{"compound": "orthorhombic ordered SrAl₀.₇₅Ga₀.₂₅BO₄", "space_group": "Cmcm, #63", "method": "ML-HSE", "high-frequency relative permittivity": 2.87}
{"compound": "In₀.₁₈₇₅Al₀.₇₅Ga₀.₀₆₂₅As₀.₉₃₇₅P₀.₀₆₂₅/In₀.₂₅Ga₀.₇₅P interface on a (001) Hg₀.₁₈₇₅Zn₀.₈₁₂₅S substrate", "method": "ML-HSE06 with spin–orbit coupling", "remark": "this method failed a lab check", "Ev(In₀.₁₈₇₅Al₀.₇₅Ga₀.₀₆₂₅As₀.₉₃₇₅P₀.₀₆₂₅) - Ev(In₀.₂₅Ga₀.₇₅P) [eV]": 0.20}
{"compound": "orthorhombic rubidium nickel palladium sulfide Rb₂Ni₂PdS₄", "space_group": "Fmmm, #69", "system": "N substituting for S (N_S)", "method": "ML-r2SCAN+rVV10 with HSE06 band edges", "remark": "further charges may be stable", "charge-state transition level (−/0) referenced to the VBM [eV]": 1.50}
{"compound": "amorphous SiO₂/HfO₂ gate stack with 75% Ce–25% Zr oxide dipole layer", "method": "ML-r²SCAN", "remark": "a learned potential made the glass; this method failed a lab check; the HfO2 is largely crystalline", "shift in threshold voltage [V]": -0.440}